| Formula | Symmetry | Case | Functional | Remark | Result |
|---|---|---|---|---|---|
| HfO2 | P3121 | N on O's site | ML-HSE06 | further charges may be stable | (+1/0) thermodynamic transition level above the valence band edge 1.82 eV |
| Hf3Ni2(01-12) surface | R-3c, rhombohedral | - | ML-r²SCAN | - | E_surf 2.05 J m⁻² |